Estimated by a model fitted to DFT

monoclinic HfO2, B_Hf-N_O complex / surrogate HSE06 (remark: shallow levels aren't counted) / thermodynamic charge transition level (+4/+3) from the valence band: 0.94 eV
silicon, interstitial Mn paired with interstitial Li at nearest-neighbour distance / ML-HSE06 (remark: shallow levels aren't counted) / position of the +1/0 level above the VBM: 0.95 eV